Machine-learning estimates, not calculations

When Mg on Si's site next to interstitial Fe in 4H-SiC [P63mc] is calculated with estimated HSE06, the binding energy (Mg_Si²⁻ + Fe_i⁺ → (Mg_Si-Fe_i)⁻, positive if bound) is 1.67 eV. When Cu substituting for B paired with Fe substituting for B in zinc-blende BN is calculated with surrogate HSE06, the binding energy (Cu_B⁰ + Fe_B⁰ → (Cu_B-Fe_B)⁰, positive if bound) is 1.2 eV.